Please note that all values here are machine-learned estimates of the indicated method's results, not actual calculations or measurements. Some random noise has been added.

For substitutional Se on the Ge site directly beside substitutional Ru in germanium, ML-estimated HSE06 gives the complex binding energy (sum of the two neutral formation energies minus that of the neutral pair) as 1.8 eV.
For a system consisting of the Sb-on-P substitution immediately neighbouring the Ge_Ga substitutional defect in GaP (F-43m) (remark: all defects neutral), the ML-estimated HSE06 pair binding energy is 0.5 eV.
Modelling interstitial Co added to the In3V cluster in Ge (Fd-3m) with ML-estimated HSE06, one finds that the interstitial binding energy (relative to the existing neutral cluster and a distant neutral interstitial, positive if bound) is about 1.6 eV.
ML-estimated r2SCAN segregation energy (minimum dopant energy over interface sites minus its energy within the semiconductor) for the Ti5Si3 (Mn5Si3 type)/Ge(001) interface with B at a site normally held by Ge (remark: an idealized interface): about -1.1 eV.
The pair stabilization energy (energy saved by combining two neutral defects into a neutral complex) obtained with ML-estimated HSE06 for a single Mn interstitial in the first coordination shell of a single Cd atom replacing Ge in SiGe, ordered as zinc blende (the real alloy is random) is about 1.8 eV.
Turning to the Cu_Si substitutional defect as a nearest neighbour of F at a site normally held by Ge in SiGe, ordered as zinc blende (the real alloy is random), the ML-estimated HSE06 binding energy (cost of moving the two defects far apart, all species neutral) amounts to about 2.0 eV.
In the case of Ir(111) deposited over 9.0e14 O atoms per square centimetre on Sr-ended SrHfO3(010) (orthorhombic perovskite structure) (remark: not checked against measurements), the relaxed work of adhesion from ML-estimated r2SCAN is 0.3 J/m².
If ML-estimated HSE06 is used for Sr on the B sublattice in the first coordination shell of a single Sb atom replacing N in BN (P63/mmc), the resulting pair binding strength (energy by which the neutral pair lies below its separate neutral constituents) is 3.59 eV.
Result for an interface between Rh2Ge and Ge(111) containing the Cl interstitial (remark: an idealized interface), ML-estimated r2SCAN level, dopant segregation energy (positive if the dopant prefers the semiconductor interior to every interface site): about -2.92 eV.
If you need the segregation energy (dopant energy at the best interface site minus that inside the semiconductor) for an extra Ag atom between lattice sites at an interface site in the Rh2Sb (relaxed from COD 7222905)/Si(001) stack (remark: an idealized interface), ML-estimated r2SCAN gives about -2.2 eV.
Question: For one Cu atom in an interstitial position trapped by a cluster of two C substituted next to a vacancy in germanium (remark: all defects neutral), what is the binding energy of the added interstitial in ML-estimated HSE06? Answer: 3.2 eV.
We report the ML-estimated HSE06 neutral complex binding energy for a defect pair in InGaAs2 (P-4m2) with the As monovacancy next to an extra Na atom between lattice sites as 1.2 eV.
The ML-estimated HSE06 data give the binding energy (drop in energy from two distant neutral defects to one neutral pair) for the Bi_Se substitutional defect immediately neighbouring Ru on the Mo sublattice in monolayer MoSe2 as 1.2 eV.
Here the defect-defect binding energy for a complex of Cr on the Ti sublattice and Ni at an interstitial site at nearest-neighbour separation in anatase TiO2 (remark: all defects neutral) is given by ML-estimated HSE06 as 3.1 eV.
ML-estimated r2SCAN puts the work of separation (relaxed, with the impurity staying on whichever surface gives the lower energy) for the interface between Ni(111) and IrO2(110) (rutile structure) containing 13.8 atoms/nm² of H (remark: not checked against measurements) at 0.8 J/m2.
The ML-estimated HSE06 number for the pair dissociation energy (energy needed to split the neutral pair into isolated neutral defects) of a pair of adjacent defects in SiGe (F-43m) comprising an interstitial Li atom and the P_Si substitutional defect is about 0.71 eV.
With exchange and correlation described by ML-estimated r2SCAN, the segregation energy per dopant atom for a single Sn atom replacing Ge located at the Ge(110)/VGe2 boundary (remark: an idealized interface) is about -0.26 eV.
With the ML-estimated r2SCAN functional, the relaxed interfacial work of separation for the Cu(111)/orthorhombic perovskite-type NaTaO3(010) stack with C at 0.80 monolayer coverage between the layers (remark: not checked against measurements) works out to about 0.3 J/m².
